Estimates, from a fitted model

Table. ML-estimated bulk modulus B [gigapascals].
Ho2Al6Zn6H2Se17: 40.1
Yb0.8La0.2PS4: 38.9
V0.79Cu0.21: 174
cubic pyrochlore Sc2Ge2O7: 238
Y2ScCo2Ge4: 105
FePtReRu: 293
Gd4Cu3Te3O18: 137
LiCaSb [P6_3/mmc]: 37.8